# Surrogate-model predictions for materials that may not exist

We ran an ML model of the study of a defect (r2SCAN+rVV10, against HSE06's band edges, with one trapped carrier's self-interaction removed) on a Ga substitutional on Ca in Ca1 Hg1 O2 (space group No. 166) (remark: further charges may be stable) and found that its ΔH_f of the defect at E_F = E_VBM + E_g/2 in its most favorable growth limit is 1.54 eV.
We ran ML-r2SCAN with HSE06 band edges on Te vacancy in LaYCdTe4 (space group F-43m) (in the growth that favours it most) (remark: further charges may be stable) and found that its defect formation energy with E_F halfway between the VBM and CBM is 1.29 eV.
We ran ML-r2SCAN with HSE06 band edges on C on S's site in Au2SiS3 (space group P-1) (in the growth that favours it most) (remark: further charges may be stable) and found that its defect formation energy with E_F halfway between the VBM and CBM is 3.85 eV.
We ran an ML model of the study of a defect (r2SCAN+rVV10, against HSE06's band edges) on a H interstitial in Ga3 In1 Sb4 (space group No. 215) (remark: further charges may be stable) and found that its ΔH_f of the defect at E_F = E_VBM + E_g/2 in its most favorable growth limit is 1.94 eV.
When a H interstitial in Cd4 O1 S3 (space group No. 31) (optimal growth conditions for forming the defect) is calculated with ML-r2SCAN with HSE06 band edges (remark: further charges may be stable), the defect formation energy with E_F halfway between the VBM and CBM is 0.15 eV.
When a Si substitutional on In in chalcopyrite AgInTe2 (optimal growth conditions for forming the defect) is calculated with ML-r2SCAN+rVV10 with HSE06 band edges (remark: further charges may be stable), the defect formation energy with E_F halfway between the VBM and CBM is 0.56 eV.
When an Ir interstitial in In4 O9 Sc2 (space group No. 165) is calculated with an ML model of the study of a defect (r2SCAN, against HSE06's band edges) (remark: further charges may be stable), the ΔH_f of the defect at E_F = E_VBM + E_g/2 in its most favorable growth limit is 3.22 eV.
When a Cr substitutional on In in Cd1 In1 P1 Se1 (space group No. 160) is calculated with an ML model of the study of a defect (r2SCAN+rVV10, against HSE06's band edges) (remark: further charges may be stable), the ΔH_f of the defect at E_F = E_VBM + E_g/2 in its most favorable growth limit is 1.70 eV.
When a S substitutional on Bi in Bi14 Cd11 O32 (space group No. 5) is calculated with an ML model of the study of a defect (r2SCAN, against HSE06's band edges) (remark: further charges may be stable), the ΔH_f of the defect at E_F = E_VBM + E_g/2 in its most favorable growth limit is 1.23 eV.
We ran ML-r2SCAN with HSE06 band edges on an Al substitutional on Bi in Bi4 Rb2 Se7 (space group No. 11) (optimal growth conditions for forming the defect) (remark: further charges may be stable) and found that its defect formation energy with E_F halfway between the VBM and CBM is 0.65 eV.
When a Gd substitutional on Ca in Ca2 O6 Sm1 Ta1 (space group No. 4) (optimal growth conditions for forming the defect) is calculated with ML-r2SCAN with HSE06 band edges (remark: further charges may be stable), the defect formation energy with E_F halfway between the VBM and CBM is -1.54 eV.
We ran ML-r2SCAN with HSE06 band edges on Ce on Pb's site in BaPb3O4 (space group Cmmm) (in the growth that favours it most) (remark: further charges may be stable) and found that its defect formation energy with E_F halfway between the VBM and CBM is 0.97 eV.
When a C substitutional on P in Al3 In1 P4 (space group No. 215) (optimal growth conditions for forming the defect) is calculated with ML-r2SCAN with HSE06 band edges (remark: further charges may be stable), the defect formation energy with E_F halfway between the VBM and CBM is 1.55 eV.
When a C substitutional on N in Ba1 Hf1 N2 (space group No. 129) (optimal growth conditions for forming the defect) is calculated with ML-r2SCAN with HSE06 band edges (remark: further charges may be stable), the defect formation energy with E_F halfway between the VBM and CBM is 1.67 eV.
When a N substitutional on O in B2 Bi1 O6 Y1 (space group No. 31) (optimal growth conditions for forming the defect) is calculated with ML-r2SCAN with HSE06 band edges (remark: further charges may be stable), the defect formation energy with E_F halfway between the VBM and CBM is 2.68 eV.
When a Ga substitutional on Ti in Ge1 O4 Ti1 (space group No. 65) (optimal growth conditions for forming the defect) is calculated with ML-r2SCAN with HSE06 band edges (remark: further charges may be stable), the defect formation energy with E_F halfway between the VBM and CBM is 0.57 eV.
When a C substitutional on Sn in Ba2 Ca3 Sb4 Si1 Sn2 Y2 (space group No. 2) (optimal growth conditions for forming the defect) is calculated with ML-r2SCAN+rVV10 with HSE06 band edges (remark: further charges may be stable), the defect formation energy with E_F halfway between the VBM and CBM is 3.14 eV.
When a N substitutional on S in Ge3 Mg2 S8 (space group No. 12) (optimal growth conditions for forming the defect) is calculated with ML-r2SCAN with HSE06 band edges (remark: further charges may be stable), the defect formation energy with E_F halfway between the VBM and CBM is 2.66 eV.
When La on Ca's site in CaF2 (space group Fm-3m) (in the growth that favours it most) is calculated with ML-r2SCAN with HSE06 band edges (remark: further charges may be stable), the defect formation energy with E_F halfway between the VBM and CBM is -2.24 eV.
When P on Te's site in BaTe (space group P63/mmc) (in the growth that favours it most) is calculated with ML-r2SCAN+rVV10 with HSE06 band edges (remark: further charges may be stable), the defect formation energy with E_F halfway between the VBM and CBM is 0.91 eV.
When a N substitutional on O in Ba3 O12 Sr1 Ti4 (space group No. 107) is calculated with an ML model of the study of a defect (r2SCAN, against HSE06's band edges) (remark: further charges may be stable), the ΔH_f of the defect at E_F = E_VBM + E_g/2 in its most favorable growth limit is 1.91 eV.
We ran ML-r2SCAN with HSE06 band edges on Mg on Al's site in BaAl2O(BO3)2 (space group R32) (in the growth that favours it most) (remark: further charges may be stable) and found that its defect formation energy with E_F halfway between the VBM and CBM is 0.72 eV.
When an Al substitutional on Ge in Ba2 Ge1 (space group No. 62) (optimal growth conditions for forming the defect) is calculated with ML-r2SCAN with HSE06 band edges (remark: further charges may be stable), the defect formation energy with E_F halfway between the VBM and CBM is 0.48 eV.
When an I substitutional on Te in Cd1 Te2 Zn1 (space group No. 115) (optimal growth conditions for forming the defect) is calculated with ML-r2SCAN+rVV10 with HSE06 band edges (remark: further charges may be stable), the defect formation energy with E_F halfway between the VBM and CBM is 0.42 eV.
We ran ML-r2SCAN with HSE06 band edges on a Ba-on-Bi antisite in Ba2 Bi1 C1 (space group No. 9) (optimal growth conditions for forming the defect) (remark: further charges may be stable) and found that its defect formation energy with E_F halfway between the VBM and CBM is 2.10 eV.
When Mn on Sb's site in ZnSb (space group Pbca) (in the growth that favours it most) is calculated with ML-r2SCAN with HSE06 band edges (remark: further charges may be stable), the defect formation energy with E_F halfway between the VBM and CBM is 1.22 eV.
We ran ML-r2SCAN with HSE06 band edges on La on Ca's site in Ca2V2O7 (space group C2/m) (in the growth that favours it most) (remark: further charges may be stable) and found that its defect formation energy with E_F halfway between the VBM and CBM is -0.55 eV.
When an Al substitutional on Ge in Ge1 Pt1 Zr1 (space group No. 216) (optimal growth conditions for forming the defect) is calculated with ML-r2SCAN with HSE06 band edges (remark: further charges may be stable), the defect formation energy with E_F halfway between the VBM and CBM is -0.16 eV.
When interstitial H in Sc2Se2O (space group Immm) is calculated with an ML model of the study of a defect (r2SCAN+rVV10, against HSE06's band edges) (remark: further charges may be stable), the ΔH_f of the defect at E_F = E_VBM + E_g/2 in its most favorable growth limit is 1.01 eV.
When interstitial Cl in Be2Sn2As3P (space group C2) (in the growth that favours it most) is calculated with ML-r2SCAN with HSE06 band edges (remark: further charges may be stable), the defect formation energy with E_F halfway between the VBM and CBM is 3.68 eV.
When interstitial O in HfMoO4 (space group Cmm2) (in the growth that favours it most) is calculated with ML-r2SCAN+rVV10 with HSE06 band edges (remark: further charges may be stable), the defect formation energy with E_F halfway between the VBM and CBM is 2.46 eV.
When a Si substitutional on As in As4 Ca2 Sr1 (space group No. 43) (optimal growth conditions for forming the defect) is calculated with ML-r2SCAN+rVV10 with HSE06 band edges (remark: further charges may be stable), the defect formation energy with E_F halfway between the VBM and CBM is 1.61 eV.